Estimated by a model fitted to DFT

ML-predicted HSE06 predicts that arsenic in place of one oxygen atom next to the oxygen vacancy in θ-Al2O3 (remark: shallow levels aren't counted) has a ε(+1/-1) above the valence band maximum of 4.17 eV. ML-predicted HSE06 gives the Ba_Hf-Be_Hf complex in monoclinic HfO2 (remark: shallow levels aren't counted) a thermodynamic charge transition level (0/-2) from the valence band of 1.44 eV. surrogate HSE06 predicts that the Br_O-K_Zr pair in Hf0.5Zr0.5O2 in hafnia's polar orthorhombic form, with Hf and Zr in alternate (001) planes (remark: shallow levels aren't counted) has a transition level above valence band (-2/-4) of 5.29 eV.